Values estimated by a neural network for possibly hypothetical materials:

Fm-3m MgSe(100) on Fm-3m HoAs(100) by ML-r2SCAN+rVV10 (remark: this method failed a lab check) -> work of separation 0.8 J/m²
monoclinic C3Ca2N6O9Ra4Si3 (space group C2/c) by ML-PBE0 -> predicted band gap 6.1 eV
monoclinic GeO7PaS (space group C2/m), T = 300 K by ML-r2SCAN+rVV10 -> isotopically pure lattice thermal conductivity 4 W/(m K)
rhombohedral Ba2IrO6Sb(0001) surface (space group R-3) by an ML model of the study of adsorption in HSE06+D4 (starting from r2SCAN's structures) -> adsorption energy of H by HSE06+D4 -0.8 eV
cubic B2Cl9Rb3 (space group F-43c) by ML-r2SCAN+rVV10 (remark: without LO-TO splitting) -> highest zone-center phonon frequency 696 cm⁻¹
junction between Mg0.8125Zn0.1875S and Zn0.6875Mg0.3125S0.0625Se0.9375 (substrate: GaAs(001)) by ML-HSE06 + spin-orbit coupling (remark: this method failed a lab check) -> hole barrier from the first layer into the second -1.2 eV
Ba2ScNpO6 (space group Fm-3m), at 300 K by ML-DFT (r2SCAN) -> isotopically pure lattice thermal conductivity 5 W/(m K)
Ga2O3-Ta2O5-SrO glass (19.2 mol% Ta2O5 and 7.7 mol% SrO, balance Ga2O3) by ML-hybrid DFT (HSE06) (remark: a learned potential made the glass) -> predicted gap with tail states 4.5 eV
CaLaZn2Sn2Pt2 (space group P-31m) by ML-DFT (r2SCAN) -> resistivity at 300 K 32 μΩ cm
tetragonal AgCs2(110) surface (space group P4_2/mnm) by ML-DFT (r2SCAN) -> work function 1.9 eV
Cu4Pt2Zn (space group R-3m) by ML-DFT (r2SCAN) -> bulk modulus 178 GPa
CaTiO3 (space group C2/m) by ML-DFT (r2SCAN) -> electronic permittivity 4.0
monoclinic O10S6Sn2Te4Zr (space group C2/m) by ML-DFT (r2SCAN) -> electronic permittivity by r2SCAN 6.3
monoclinic C2O25Sc6Sn6 (space group C2/m) by ML-DD-RSH-CAM -> predicted band gap 6.1 eV
Te78W22 glass by ML-r2SCAN+rVV10 (remark: a learned potential made the glass) -> formation energy 0.0 eV/atom
YB (space group C2/m) by ML-r2SCAN+rVV10 -> predicted band gap 0.0 eV
junction between Al0.3125In0.6875As and InAs (substrate: GaSb(001)) by ML-HSE06 + spin-orbit coupling (remark: this method failed a lab check) -> electron barrier from the first layer into the second -0.4 eV
Pm-3m Ni3Si(111) on P-3m1 BaMg2P2(0001) by ML-r2SCAN+rVV10 with HSE06 band edges (remark: this method failed a lab check) -> electron barrier 0.3 eV
orthorhombic AuCsTe5(010) surface (space group Ibam), from the bulk band edges by ML-DFT (r2SCAN) -> ionization potential 4.4 eV
monoclinic Ag3AsO4(10-1) surface (space group C2/c), from the bulk band edges by ML-hybrid DFT (HSE06) -> ionization potential 6.5 eV
monoclinic Ca2Ir2SbV3Zn6 (space group C2/c) by ML-DFT (r2SCAN) -> predicted band gap 0.0 eV
triclinic AsBr4O4Sb3 (space group P1) by ML-r2SCAN+rVV10 -> predicted band gap 2.9 eV
orthorhombic Au3NiY2 (space group Pmm2) by ML-DFT (r2SCAN) -> predicted band gap 0.0 eV
tetragonal Sn (space group I4_1/amd), dilute solid solution of zirconium by ML-DFT (r2SCAN) -> heat of solution from its element 0.2 eV